These calculated values have been blurred a little, so none is exact.

Q: What is the approximate DFT (r2SCAN) barrier to migration along the (0 0 1) plane for W migration by the vacancy mechanism in Ti (P63/mmc, hcp, on Ti's site, paired with a vacancy of Ti)? A: about 1.00 eV.
Next is migration of the C interstitial in ordered zinc-blende In₀.₅Ga₀.₅As (P4̄m2, q = 0, unpaired electrons: 2) (remark: The search reached its limit of time before it had tried every likely hop, so a lower path is likelier than usual; In r2SCAN, with 0 unpaired electrons, a form that isn't compact lies up to 0.2 eV below the one that the barrier counts from; In r2SCAN, at the highest saddle, a mostly filled level lies 0.22 eV above the host's conduction edge, so with that method's gap the defect may not hold this charge there; In HSE06 the form with 0 unpaired electrons is 0.08 eV lower, and its own barrier is 0.68 eV), where approximate DFT (r2SCAN) puts the barrier to migration along the (0 0 1) plane at 0.3 eV.
When migration of the Fe interstitial in AlN (q = +2) (remark: At the highest saddle the closed shell isn't the lowest electronic state; If the spin changes on the way, to 4 unpaired electrons, the barrier in r2SCAN could be as low as 1.30 eV; In HSE06 the form with 4 unpaired electrons is 0.10 eV lower, and its own barrier is 1.11 eV; If the spin changes on the way, to 2 unpaired electrons, the barrier in r2SCAN in the smaller cell could be as low as 1.97 eV) is treated with approximate DFT (r2SCAN), the barrier to migration along the (0 0 1) plane is 3.4 eV.
Checked the approximate hybrid DFT (HSE06) 3D migration barrier for diffusion of the N(O)-Va(O) complex in rutile TiO₂ (P4₂/mnm, q = +1) (remark: The test that the top is a first-order saddle didn't settle) and got about 1.67 eV.
For a system consisting of diffusion of the Mg(Co)-Va(Co) complex in hcp Co (P6₃/mmc), the approximate DFT (r2SCAN) 3D migration barrier is 1.3 eV.
For migration of the vanadium interstitial in corundum Al₂O₃ (R3̄c, q = +2, unpaired electrons: 3), the migration energy (Em) parallel to [0 0 1] at the approximate DFT (r2SCAN) level of theory is 3.6 eV.
The short answer is that the approximate DFT (r2SCAN) barrier to migration along the (1 1̄ 0) plane for migration of the Ar interstitial in tetragonal SrTiO₃ (I4/mcm, q = 0) is 0.90 eV.
In this work, the barrier to migration along the (1 0 0) plane for Ar migration by the interstitial mechanism in ZrO2 (P21/c, monoclinic, charge 0) at the approximate hybrid DFT (HSE06) level is about 1.99 eV.
The approximate hybrid DFT (HSE06) functional places the migration energy (Em) parallel to [0 0 1] for migration of the Ge interstitial in rutile SnO₂ (P4₂/mnm, q = +4) at about 0.2 eV.
